# Values estimated by a neural network (not calculations)

1. Gd2Mg6Si3 (P-62m): ML-r2SCAN meta-GGA r.m.s. Fermi speed 3.84 ×10⁵ m/s
2. PdRuOF (P4/nmm): ML-r2SCAN meta-GGA r.m.s. Fermi speed 3.79 ×10⁵ m/s
3. CuPtSbO6 (P-31c): ML-r2SCAN meta-GGA r.m.s. Fermi speed 1.35 ×10⁵ m/s
4. AgMgIn2Te4 (Fmm2): ML-r²SCAN+rVV10 r.m.s. Fermi speed 6.68 ×10⁵ m/s
5. Ca4Pt2Au (R-3m): ML-r2SCAN meta-GGA r.m.s. Fermi speed 4.89 ×10⁵ m/s
6. Dy3Zn3Ga (Imm2): ML-r2SCAN meta-GGA r.m.s. Fermi speed 3.94 ×10⁵ m/s
7. Hf2Ni3Rh3 (Pmmm): ML-r2SCAN meta-GGA r.m.s. Fermi speed 3.96 ×10⁵ m/s
8. Ta5Co11 (Pm): ML-r2SCAN meta-GGA r.m.s. Fermi speed 1.63 ×10⁵ m/s
9. Mg4Ta12Al15Ga5W4 (P1): ML-r2SCAN meta-GGA r.m.s. Fermi speed 2.92 ×10⁵ m/s
10. Ti2Cu2GeSiSe2 (P-4m2): ML-r2SCAN meta-GGA r.m.s. Fermi speed 3.51 ×10⁵ m/s
11. CuNi4Ge3 (Pnma): ML-r2SCAN meta-GGA r.m.s. Fermi speed 4.87 ×10⁵ m/s
12. Ag8SeO (P6_3/mmc): ML-r²SCAN+rVV10 r.m.s. Fermi speed 5.75 ×10⁵ m/s
13. La2Ni4IrP3 (P-4m2): ML-r2SCAN meta-GGA r.m.s. Fermi speed 2.87 ×10⁵ m/s
14. Nb2Mn3Zn (C2/m): ML-r2SCAN meta-GGA r.m.s. Fermi speed 1.58 ×10⁵ m/s
15. La2B3C2 (Cmmm): ML-r2SCAN meta-GGA r.m.s. Fermi speed 5.38 ×10⁵ m/s
16. Ba3Sn4Ga4 (Immm): ML-r²SCAN+rVV10 r.m.s. Fermi speed 5.97 ×10⁵ m/s